La2OSeF2 (space group R-3m), interstitial hydrogen (H(i)), optimal growth conditions for forming the defect | ML-r²SCAN with HSE06 band edges (remark: further charges may be stable) | defect formation energy at the valence band maximum (q = -1) 3.5 eV
SiH4Te (space group Amm2) | ML-r²SCAN+rVV10 | mass density 2.4 g cm⁻³